Estimates for ideal, clean interfaces

## P2/c YTaO4 (001) on top of Pnna BiNbO4 (010)
ML-estimated r²SCAN+rVV10 results
work of interfacial separation: 0.5 J m⁻²

## P63/mmc Tc (10-11) on top of Pnma MgB4 (001)
ML-estimated r²SCAN+rVV10 results
remark: this method failed a lab check: work of separation
work of interfacial separation: 4.4 J m⁻²

## Fm-3m Cu (110) on top of Fm-3m NaCl (100)
ML-estimated r²SCAN+rVV10 results
remark: this method failed a lab check: work of separation
work of interfacial separation: 0.5 J m⁻²

## Pnma ZrPtGe (001) on top of I-42m V3S (100)
ML-estimated r²SCAN+rVV10 results
work of interfacial separation: 3.4 J m⁻²

## Pt (111)–rutile-structured TiO2 (100) interface
ML-estimated r²SCAN+rVV10 results
remark: this method failed a lab check: a work of adhesion's change between two substrates
work of separation (WoS): 0.7 J m⁻²

## P63/mmc Zr (0001) on top of Fm-3m Fe3Si (100)
ML-estimated r²SCAN+rVV10 results
work of interfacial separation: 4.1 J m⁻²

## F-43m AlSb (100) on top of Pm-3m BaZrO3 (100)
ML-estimated r²SCAN+rVV10 results
work of interfacial separation: 1.6 J m⁻²

## Pnnm InS (101) on top of Pnma LaYO3 (110)
ML-estimated r²SCAN+rVV10 results
work of interfacial separation: 1.4 J m⁻²

## P4132 Ta3Al2C (110) on top of P4132 Mo3Al2C (110)
ML-estimated r²SCAN+rVV10 results
work of interfacial separation: 5.8 J m⁻²

## Sr(001) on CaO(001) (rock salt structure)
ML-estimated r²SCAN+rVV10 results
remark: this method failed a lab check: a work of adhesion's change between two substrates
work of separation (WoS): 0.3 J m⁻²

## Pm-3m FeNi3 (100) on top of Cmc21 SrBi2Ta2O9 (100)
ML-estimated r²SCAN+rVV10 results
remark: this method failed a lab check: work of separation
work of interfacial separation: 2.2 J m⁻²

## Fm-3m Co (100) on top of Fm-3m InTe (100)
ML-estimated r²SCAN+rVV10 results
work of interfacial separation: 1.6 J m⁻²